Estimates for ideal, clean interfaces

estimated r2SCAN+rVV10 gives a tetragonal TaO2(110)/cubic V3Sb(100) stack an ideal work of separation of 2.51 J/m2.
estimated r2SCAN+rVV10 predicts that a CsCl-type PrCd(111)/β′-NbRu(101) stack has an ideal work of separation of 2.79 J/m2.